README: all listed values are machine-learned estimates of what the stated method would give and should not be cited as calculations or measurements. Some random noise has been added.

Checked the ML-estimated r2SCAN segregation energy (dopant energy at the best interface site minus that inside the semiconductor) for one Bi atom in place of a host Si atom at the interface of amorphous ScTaO4 on SiGe(001) (remark: an idealized interface; a learned potential made the glass) and got -1.6 eV.
For a defect pair in rutile TiO2 with one Se atom in place of a host O atom next to an extra Nb atom between lattice sites (remark: all defects neutral), the pairwise binding energy expected from ML-estimated HSE06 is 0.00 eV.
Based on ML-estimated r2SCAN, the dopant segregation energy (positive if the dopant prefers the semiconductor interior to every interface site) for Be at a site normally held by Si at the interface of SiGe(110) with an overlayer of VIr3 (relaxed from COD 1538096) (remark: an idealized interface) is estimated at -0.71 eV.
In ML-estimated r2SCAN, the relaxed separation energy per unit area associated with an interface holding 12.0 atoms of Cl per square nanometre between NiAl(110) and NbN(001) (rock salt structure) (remark: not checked against measurements) is 1.2 J/m2.
Question: For θ-Al2O3 containing the Si-on-O substitution and an interstitial S atom as nearest neighbours, what is the neutral binding energy (referenced to the two isolated neutral defects, positive if pairing is favoured) in ML-estimated HSE06? Answer: about 3.10 eV.
As for bulk 2H-WSe2 containing the N_Se substitutional defect and the Hf_i defect as nearest neighbours, the binding energy (energy released when two neutral defects form a neutral pair) with ML-estimated HSE06 comes out at about 2.5 eV.
Applied to one Hf atom in an interstitial position located at the SiGe(110)/Co (hcp) boundary (remark: an idealized interface), ML-estimated r2SCAN gives the segregation energy (energy change on moving the dopant from inside the semiconductor to its most stable interface site) as about -3.0 eV.
The ML-estimated r2SCAN+rVV10 number for the relaxed separation energy per unit area of an overlayer of CuPd(110) on Mo2N(001) (anti-anatase structure) with 6.9 Cl atoms per square nanometre at the buried interface (remark: this method has passed no lab check, and failed one on pairs that react) is 0.59 J/m2.
As for Ba(110) in contact with β-NaFeO2-type MgSiN2(100) across an interface containing an amount of N equivalent to 1/2 ML (remark: not checked against measurements), the relaxed adhesion energy (work per area to split the interface, minimized over which surface keeps the impurity) with ML-estimated r2SCAN comes out at 1.7 J/m².
The ML-estimated HSE06 binding energy for the nearest-neighbour pair of the Se-on-Si substitution and a single Al atom replacing Ge in SiGe (F-43m) (remark: all defects neutral) is about 2.0 eV.
With ML-estimated r2SCAN, the minimum segregation energy (interface minus semiconductor interior, at the most favourable site) for a single F interstitial at the W (bcc)/Si(111) interface (remark: an idealized interface) is -0.93 eV.
In the case of Mo(110)/Si-ended CoSi(111) (FeSi structure) with H at 4.0 atoms per nm² between film and substrate (remark: not checked against measurements), the relaxed work of adhesion from ML-estimated r2SCAN is about 3.3 J/m2.
The neutral-state binding energy obtained with ML-estimated HSE06 for the Ru_i defect and Sc at an interstitial site on neighbouring sites in wurtzite GaN is 1.18 eV.
Using ML-estimated HSE06, we find that the defect-pair binding energy for Ta at an interstitial site as a nearest neighbour of a substitutional Pt atom in germanium (remark: all defects neutral) is about 2.0 eV.
Evaluating the relaxed work of adhesion for W(110)/TaN(110) (rock salt structure) with 9.8 P atoms per square nanometre between film and substrate (remark: this method has passed no lab check, and failed one on pairs that react) with ML-estimated r2SCAN+rVV10 gives about 3.0 J/m².
The binding energy (energy released when two neutral defects form a neutral pair) obtained with ML-estimated HSE06 for Hf on the B sublattice and one Zn atom in place of a host B atom side by side in cubic BN is about 4.1 eV.
